Q: What does ML-DFT (r2SCAN) give for Sc4Ga3Si2Mo2Pt [#164]?
A: The predicted band gap is 0.0 eV.

Task: estimate the ML-r2SCAN+rVV10 result for Hg3Ga2S6 [R-3m].
Answer: formation energy -0.4 eV/atom

Q: What does ML-DFT (r2SCAN) give for Cd2Si2AsP3 [#5]?
A: The static dielectric constant is 12.

Task: estimate the ML-DFT (r2SCAN) result for an isolated As solute atom in A15 tungsten.
Answer: heat of solution from its element 1.5 eV

Task: estimate the ML-r2SCAN+rVV10 result for LaZrTa3O11 [#5].
Answer: hole mass 2.8 m_e

Q: What does ML-DFT (r2SCAN) give for Sc2ZnAl3 [Pmm2]?
A: The plasma frequency is 4.5 eV.

Q: What does ML-DFT (r2SCAN) give for Co2FeSi (101) [#123]?
A: The surface energy is 2.6 J/m2.

Task: estimate the ML-GW (G₀W₀@r2SCAN) result for Au2HgSiCO3 [#8].
Answer: predicted band gap 1.5 eV

Q: What does ML-DFT-PBEsol give for the (100) surface of RbBaPr6Tl3In3 [Immm]?
A: The surface energy is 0.7 J/m2.

Q: What does ML-r2SCAN+rVV10 give for ordered B2Te2.5S0.5 [#8]?
A: The formation energy is 0.1 eV/atom.

Task: estimate the ML-r2SCAN with HSE06's shift result for amorphous Si92Ga8 oxide (remark: a learned potential made the glass; this method failed a lab check).
Answer: predicted Tauc gap 6.6 eV

Q: What does ML-HSE06+SOC give for the junction between In0.3125Al0.6875As0.1875P0.8125 and Ga0.8125In0.1875As, strained to GaAs (001) (remark: this method failed a lab check)?
A: The electron barrier from the first layer into the second is -0.2 eV.

Q: What does ML-r2SCAN, quasi-harmonic to first order give for La3AlGa9Pt6 [P1]?
A: The mean linear thermal expansion at 300 K by r2SCAN is 11 10⁻⁶/K.

Task: estimate the ML-DFT (r2SCAN) result for Cu4ZrO5 [Cmc21].
Answer: formation energy -1.5 eV/atom

Q: What does ML-DFT (r2SCAN) give for Mn5BeW2 [#140]?
A: The plasma energy in r2SCAN is 2.3 eV.

Q: What does ML-hybrid DFT (HSE06) give for the v_{Al} defect in Dy4Al2O9 [#14] (remark: further charges may be stable; 4f levels left out)?
A: The transition level above valence band (0/-1) is 2.1 eV.